# Machine-learning estimates for materials that may not exist (not simulated directly)

Calculations on InGaN₂ (100) (Pmc2₁) [wurtzite (11-20)] on top of ScAuSn (100) (F-43m) with ML-r2SCAN+rVV10 with HSE06 band edges yield a band offset VBM(InGaN₂) − VBM(ScAuSn) of -1.71 eV. With ML-r2SCAN, we obtain for tetragonal ThPt₃B in #99 an ωp of 4.10 eV. Calculations on the Os (0001)/Sr-terminated SrZrO₃ (101) interface with ML-r2SCAN+rVV10 with HSE06 band edges yield an n-type barrier height of 2.15 eV. Calculations on the interface of KTaO₃ with NaTaₓSb₁₋ₓO₃ (x = 0.25) on LaAl₀.₇₅In₀.₂₅O₃(001) with an ML model of a dielectric-dependent hybrid + spin-orbit coupling (remark: this method failed a lab check) yield a band offset VBM(KTaO₃) − VBM(NaTa₀.₂₅Sb₀.₇₅O₃) of 0.52 eV. Calculations on rhombohedral Ba₆RhCuAu₂ in #146 with ML-r2SCAN yield an enthalpy of formation of -0.36 eV atom⁻¹. With ML-r2SCAN, we obtain for the neutral v_{La} defect in tetragonal LaSbTe in #129 (La-rich) a defect formation enthalpy ΔHf of 6.60 eV. Calculations on Sn on ZrO₂ with ML-r2SCAN (remark: a learned potential made the glass; this method failed a lab check) yield an EWF of 4.21 eV. Calculations on orthorhombic C₁₂H₁₂ErNaO₁₂ in #20 with ML-HSE06 (remark: 4f levels left out) yield an estimated Eg of 4.12 eV. Calculations on TiPdGe on a GaAs (001) substrate with ML-r2SCAN yield a γ_int of 0.79 J/m2. Calculations on the TeAg₂S₄ bilayer with ML-r2SCAN+rVV10 (remark: this method failed a lab check) yield a work of adhesion of 0.384 J/m2. With ML-HSE06, we obtain for triclinic Ba₂NaScCuMoO₈ in #2 an estimated Eg of 3.09 eV. With ML-r2SCAN, we obtain for tetragonal Ti₄Mn₃Ga in #123 an estimated Eg of 0.00 eV.